amorphous Ni58Sc32N10 | ML-r²SCAN (remark: a learned potential made the glass) | ΔE_form: -0.52 eV atom⁻¹